Calculated results with some random noise added

With approximate HSE06, we obtain for a N–vacancy defect pair (N_O–V_O) in monoclinic HfO2 (P2_1/c, no. 14) a (0/-1) defect level above the top of the valence band of 3.96 eV.

With approximate HSE06, we obtain for an As–vacancy defect pair (As_Si–V_Si) in 4H-SiC (remark: As_Si–v_Si(+1) can rearrange into a lower defect; As_Si–v_Si can rearrange into a lower defect; v_Si can rearrange into a lower defect) a complex binding energy (positive means attraction) for As_Si^+1 + V_Si^0 ⇌ (As_Si–V_Si)^+1 of -0.12 eV.